1. RbTcF6 (space group No. 148): ML-HSE06 high-frequency dielectric constant 2.25
2. Ba2NiWO6 (space group No. 87): ML-HSE06 high-frequency dielectric constant 4.43
3. Be3Ga2Hg7Te6Se7 (space group No. 8): ML-r²SCAN electronic dielectric permittivity ε_el (r2SCAN meta-GGA) 9.9
4. ZnSeO3 (space group Pbca): ML-HSE06 high-frequency dielectric constant 3.32
5. Cs2BeTiS4 (space group No. 70): ML-HSE06 high-frequency dielectric constant 3.68
6. MnH6C2P2O6 (space group No. 2): ML-HSE06 high-frequency dielectric constant 2.57
7. MgInScSnN4 (space group Pc): ML-r2SCANh high-frequency dielectric constant 5.45
8. CaMgSc4O8 (space group No. 160): ML-r²SCAN high-frequency dielectric constant 3.79
9. Sr4AlVO8 (space group P21/c): ML-r²SCAN high-frequency dielectric constant 3.61
10. Sr3SnO4 (space group No. 123): ML-HSE06 high-frequency dielectric constant 5.07
11. HgIn4P4Se (space group No. 160): ML-r2SCAN and r2SCAN+rVV10 high-frequency dielectric constant 10.2
12. Sr2La3ZnGa6P11 (space group No. 8): ML-HSEsol high-frequency dielectric constant 10.3
13. BaNi2SnS4 (space group No. 23): ML-r²SCAN electronic dielectric permittivity ε_el (r2SCAN meta-GGA) 8.6
14. BaCo2(VO4)2 (space group P-3): ML-HSE06 high-frequency dielectric constant 3.39
15. PH6C2SN2O6 (space group No. 12): ML-HSE06 high-frequency dielectric constant 2.50
16. Rb2Zr2Sn3RuO13 (space group C2/m): ML-r2SCAN+U and HSE06 high-frequency dielectric constant 3.43
17. La2TcO5 (space group No. 87): ML-HSE06 high-frequency dielectric constant 5.03
18. Cd2GeSe4 (space group I-42m): ML-HSE06 high-frequency dielectric constant 6.06
19. Ca2TaMoO6 (space group No. 11): ML-r2SCAN+U and HSE06 high-frequency dielectric constant 4.97
20. FrB3H8 (space group No. 63): ML-r²SCAN high-frequency dielectric constant 2.48
21. Na6Zn13O16 (space group P-43n): ML-r²SCAN electronic dielectric permittivity ε_el (r2SCAN meta-GGA) 3.83
22. PdTiO3 (space group No. 40): ML-r2SCAN and r2SCAN+rVV10 high-frequency dielectric constant 8.1
23. Zn2SnSiP4 (space group No. 82): ML-r²SCAN electronic dielectric permittivity ε_el (r2SCAN meta-GGA) 10.0
24. Sr3CaMg2W2O12 (space group No. 18): ML-HSE06 high-frequency dielectric constant 3.83